Estimates for ideal, clean interfaces

F-43m GaSb(110) on Pnma LaYO3(100) was studied in ML-predicted r²SCAN+rVV10, where its work of separation (WoS) equals 1.25 J m-2.

hexagonal Tb(0001) grown on α-Ti3SiC2(10-12) was studied in ML-predicted r²SCAN+rVV10, where its work of separation (WoS) equals 3.34 J m-2.

Within ML-predicted r²SCAN+rVV10, hexagonal Be(10-10) grown on rhombohedral CdCN2(01-12) (remark: this method failed a lab check: work of separation) is found to have a work of separation (WoS) of 1.27 J m-2.

AlB2-type ThNi2(0001) grown on fcc Al(110) was studied in ML-predicted r²SCAN+rVV10, where its work of separation (WoS) equals 4.12 J m-2.

Pm-3m TiRu(110) on Imma MgB7(011) was studied in ML-predicted r²SCAN+rVV10 (remark: this method failed a lab check: work of separation), where its work of separation (WoS) equals 4.69 J m-2.

Within ML-predicted r²SCAN+rVV10, Fm-3m Ir(111) on R-3m BaSiF6(11-20) (remark: this method failed a lab check: work of separation) is found to have a work of separation (WoS) of 0.4 J m-2.

Within ML-predicted r²SCAN+rVV10, I-4 Ni3P(100) on Fm-3m CaTe(100) (remark: this method failed a lab check: work of separation) is found to have a work of separation (WoS) of 1.49 J m-2.

Within ML-predicted r²SCAN+rVV10, P-3m1 Ba5Ta4O15(0001) on R-3m Ba3As2O8(0001) is found to have a work of separation (WoS) of 1.5 J m-2.